Surrogate-model predictions

alpha-quartz silica [No. 154], Br on the O site adjacent to Zn on the Si site (BrO–ZnSi) | ML-DFT-HSE06 | pair binding energy (neutral defects, > 0 is attractive): 6.78 eV
4H-SiC [P63mc], N on C's site next to interstitial Na | ML-predicted DFT-HSE06 | pair binding energy (Fermi level at the valence band maximum, > 0 is attractive): -0.52 eV